Learned estimates of DFT results for known or invented materials (not calculations)

* Sn<sub>5</sub>Bi<sub>2</sub>S<sub>8</sub> in P-3m1, trigonal: ML-r²SCAN+rVV10 atomisation energy per atom 3.60 eV/atom
* Au<sub>3</sub>CoLaI<sub>5</sub> in P4/mmm, tetragonal: ML-DFT-r2SCAN ρλ 93 ×10⁻¹⁶ Ω m²
* TiAl<sub>4</sub>SiNi<sub>5</sub>Ir in P-4m2, tetragonal: ML-DFT-r2SCAN interband part of Im ε(ω) at a photon energy of 5 eV 9.1
* CaBaPH in P3m1, trigonal: ML-DFT-r2SCAN r2SCAN E<sub>g</sub> w/o SOC 2.02 eV
* rhombohedral Bi<sub>2</sub>Se<sub>3</sub> (0001)/cubic AlAs (110): ML-r²SCAN+rVV10 with HSE06 band edges conduction band offset of Bi<sub>2</sub>Se<sub>3</sub> with respect to AlAs -2.04 eV
* Cd<sub>3</sub>MgTe<sub>4</sub> in P-43m, cubic, H interstitial, in the growth that favours it most: ML-r²SCAN+rVV10 with HSE06 band edges (remark: further charges may be stable) formation energy in the -1 charge state with the Fermi level at the valence band maximum 3.28 eV
* Cu<sub>3</sub>Rb<sub>2</sub>KAs<sub>3</sub>O<sub>12</sub> in Cmce, orthorhombic: ML-DFT-HSE06 estimated direct gap E<sub>g</sub>^dir 3.96 eV
* Y<sub>2</sub>CuSbTe<sub>4</sub> in Cm, monoclinic: ML-r²SCAN+rVV10 band-gap shift per unit pressure -26 meV/GPa
* BaSrPt in Fmmm: ML-DFT-r2SCAN bulk modulus (K) 21 GPa
* PtIn10S10 in Pbam: ML-r²SCAN+rVV10 hole effective mass along the c axis 0.85 m_0
* Nb<sub>4</sub>LaKO<sub>12</sub> in C2/c, monoclinic, at 300 K: ML-DFT-r2SCAN heat-carrier mean free path (median) 6.2 nm
* Pb<sub>3</sub>PtCa<sub>4</sub> in P4/mmm, tetragonal: ML-DFT-r2SCAN elastic modulus 55 GPa
* amorphous Ge<sub>19</sub>Se<sub>34</sub>Te<sub>47</sub>: ML-r²SCAN+rVV10 (remark: a learned potential made the glass) mean nearest-neighbour bond distance 2.562 angstrom
* Cd4Te2SeO in I-42m: ML-r²SCAN+rVV10 shifted to the HSE06 gap optical anisotropy Δn in the long-wavelength limit 0.059
* PaPtNaS<sub>3</sub> in Cmcm, orthorhombic, at 300 K: ML-DFT-r2SCAN C<sub>V</sub>/V 1.78 MJ/(m³ K)
* ScTbSe<sub>3</sub> in R3m, rhombohedral: ML-r²SCAN+rVV10 and r²SCAN polaron-renormalized hole effective mass 0.57 m_0
* Pd<sub>3</sub>BiCo<sub>2</sub>Zn<sub>2</sub>CaF in P-6m2, hexagonal: ML-DFT-r2SCAN atomic volume 16.3 A^3/atom
* SnPt<sub>2</sub>Ir<sub>8</sub> in C2/m, monoclinic: ML-DFT-r2SCAN R at λ = 650 nm 73.6 %
* CeNa<sub>8</sub>O<sub>6</sub> in R-3, rhombohedral, at 300 K: ML-DFT-r2SCAN thermal diffusivity of the lattice 1.44 mm²/s
* BeReTi<sub>2</sub> in Pmma, orthorhombic: ML-DFT-r2SCAN D(E<sub>F</sub>) with spin-orbit interaction 0.631 per eV per atom
* Ti<sub>5</sub>As<sub>6</sub> in Pmm2, orthorhombic: ML-DFT-r2SCAN magnetization M 0.001 μB per atom
* Mn<sub>2</sub>MgLa<sub>8</sub> in C2/m, monoclinic: ML-DFT-r2SCAN ⟨ε<sub>2</sub>^inter⟩ (800–2500 nm) 55.3
* Mg<sub>2</sub>Ir<sub>2</sub>Y<sub>5</sub> in Cmce, orthorhombic: ML-DFT-r2SCAN product of resistivity and electron mean free path along the most favourable axis 23.1 ×10⁻¹⁶ Ω m²
* Ru<sub>2</sub>Tm<sub>6</sub>Si in P-6, hexagonal: ML-DFT-r2SCAN (remark: 4f moments left out) modulus of the electron spin polarization P(E<sub>F</sub>) 4.4 %